Estimated by a model fitted to DFT

When the Al_Mo-In_Mo complex in molybdenite (MoS2) (P63/mmc) is calculated with ML-estimated HSE06 (remark: shallow levels aren't counted), the transition level above valence band (-3/-4) is 1.25 eV.
We ran estimated HSE06 on Al occupying one Zr site with a single Cr interstitial as its nearest neighbour in monoclinic ZrO2 and found that its binding energy of the complex formed via Al_Zr(0) + Cr_i(+3) → Al_Zr–Cr_i(+3) is 1.15 eV.
When substitutional germanium on the tungsten sublattice paired with magnesium replacing a tungsten atom in 2H-WS2 is calculated with ML-estimated HSE06 (remark: shallow levels aren't counted), the energy of the -1/-2 transition above the valence band top is 0.52 eV.
When Mn on N moving with a neighbouring V_N in ZrN (rock-salt) is calculated with surrogate r2SCAN, the long-range migration barrier is 3.67 eV.
We ran estimated HSE06 on a complex of interstitial F and a single La atom replacing Zr at nearest-neighbour separation in zircon, ZrSiO4 (remark: shallow levels aren't counted) and found that its transition level above valence band (+1/0) is 0.14 eV.
When a nearest-neighbor pair of a Cu atom at an interstitial site and Te at an O site in MgO (Fm-3m) is calculated with ML-HSE06 (remark: shallow levels aren't counted), the transition level above valence band (+5/+4) is 0.04 eV.
When a complex of P in place of one O atom and Sn substituting for Si in α-quartz SiO2 (P3221) is calculated with ML-estimated HSE06, the reaction energy gain for P_O(+3) + Sn_Si(0) → P_O–Sn_Si(+3) is 2.89 eV.
We ran ML-estimated r2SCAN on the +1 state of S in interstitial configuration in AlAs (zinc-blende) and found that its energy barrier for diffusion (excluding formation) is 1.2 eV.
We ran ML-HSE06 on a complex of La on the Ga sublattice and one C atom in place of a host Ga atom at nearest-neighbour separation in β-Ga2O3 (C2/m) and found that its fixed-charge binding energy for C_Ga(+1) + La_Ga(+1) → C_Ga–La_Ga(+2) is 0.81 eV.
We ran ML-predicted HSE06 on a nearest-neighbor pair of a C_W substitution and aluminum on the tungsten site in 2H-WSe2 (P63/mmc) and found that its equilibrium binding energy at the conduction band's bottom is -0.8 eV.
When one Ge atom in place of a host Cd atom next to P on the Cd sublattice in cubic CdTe is calculated with surrogate HSE06, the binding energy with the Fermi level at the valence band's top is -0.25 eV.
We ran ML-estimated HSE06 on Ga on the B sublattice adjacent to a vacant B site in zinc-blende BAs and found that its binding energy (attraction positive) for Ga_B(0) + v_B(-3) → Ga_B–v_B(-3) is 0.36 eV.
We ran ML-predicted HSE06 on Sb interstitial with charge +1 in SnO2 (P42/mnm) (rutile) and found that its migration barrier is 0.87 eV.
When Cr(C) diffusing via V(C) [-2] in SiC (P63mc) (4H) is calculated with surrogate HSE06, the energy barrier for diffusion (excluding formation) is 4.33 eV.
When a La_Y substitution beside La at an Y site in bixbyite Y2O3 is calculated with estimated HSE06 (remark: shallow levels aren't counted), the energy of the +1/0 transition above the valence band top is 0.39 eV.
We ran surrogate HSE06 on an Ag_In substitution paired with a Ti atom occupying an In site in bixbyite In2O3 (Ia-3) (remark: shallow levels aren't counted) and found that its thermodynamic charge transition level (0/-1) from the valence band is 1.12 eV.
When Nb on Ge moving with a neighbouring V_Ge, q = -2 in germanium is calculated with ML-estimated r2SCAN, the migration energy is 1.39 eV.
When a complex of substitutional sulfur on the oxygen sublattice and silicon substituting for oxygen in θ-Al2O3 is calculated with ML-estimated HSE06, the energy lowering upon pairing, S_O(0) + Si_O(0) → S_O–Si_O(0) is 0.88 eV.
We ran ML-estimated HSE06 on substitutional zinc on the silicon sublattice next to a beryllium atom at an interstitial site in Si2N2O (Cmc21) and found that its neutral binding energy is 8.23 eV.
We ran ML-estimated HSE06 on a single Co interstitial directly beside the C_O substitutional defect in Cu2O (Pn-3m) and found that its binding energy (positive if they attract) (C_O(0) + Co_i(+1) → C_O–Co_i(+1)) is 1.6 eV.
When the Nb_B-Si_B complex in h-BN (P63/mmc) is calculated with estimated HSE06, the defect-pair binding energy for Nb_B(0) + Si_B(+1) → Nb_B–Si_B(+1) is 0.7 eV.
When vacancy-mediated Nb_Au (V_Au partner) in fcc Au is calculated with estimated r2SCAN, the migration barrier is 0.88 eV.
We ran estimated r2SCAN on Ta_Ca + V_Ca complex, q = -1 in fluorite CaF2 and found that its activation energy for migration is 2.8 eV.
We ran ML-estimated HSE06 on an interstitial Cr atom and the Mn_Al substitutional defect on neighbouring sites in wurtzite AlN (remark: shallow levels aren't counted) and found that its transition level for 0/-1 relative to the VBM is 4.61 eV.